| Formula | Space group | Functional | Effective mass of electrons [m_e] |
|---|---|---|---|
| orthorhombic Ga$_2$MnCl$_2$F$_6$ | Pnma | ML-r²SCAN+U+rVV10 | 0.5 |
| triclinic Li$_9$H$_4$SF$_4$ | P1 | ML-r²SCAN+rVV10 | 1.5 |
| C2H2F4·2H2O | P21/c | ML-r²SCAN+rVV10 | 3 |
| hexagonal BiCrLa$_3$O$_6$S$_3$ | P6$_3$/m | ML-DFT (r2SCAN) | 3 |
| orthorhombic Al$_2$BeO$_3$Se | Imm2 | ML-DFT (r2SCAN) | 0.4 |
| monoclinic Ca$_2$MgWO$_6$ (calcium magnesium tungstate) | C2/m | ML-DFT (r2SCAN) | 1.6 |
| triclinic C$_{20}$H$_{23}$N$_3$O$_7$ | P1 | ML-r²SCAN+rVV10 | 10 |
| rhombohedral WCoLaO$_6$ | R$\bar{3}$ | ML-DFT (r2SCAN) | 3 |
| orthorhombic CrLiF$_4$ | Pmna | ML-r²SCAN+U | 3 |
| Cs6LiSi43H7 | I-43m | ML-DFT (r2SCAN) | 0.4 |
| hexagonal AlCdLa$_3$S$_7$ | P6$_3$ | ML-DFT (r2SCAN) | 1.6 |
| orthorhombic W$_3$Al$_2$N$_6$ | Cmcm | ML-DFT (r2SCAN) | 0.6 |
| monoclinic CrTlK$_2$Br$_6$ | P2$_1$/c | ML-r²SCAN+U+rVV10 | 3 |
| monoclinic Rh$_2$Co$_2$Zn$_4$MgK$_2$Se$_{11}$ | P2$_1$/m | ML-r²SCAN, over all directions | 2.0 |
| monoclinic BaCO$_3$·6H$_2$O | C2/c | ML-r²SCAN+rVV10 | 0.6 |
| orthorhombic Zn$_8$Mg$_{30}$Li$_2$O$_{39}$ | Pmm2 | ML-DFT (r2SCAN) | 0.4 |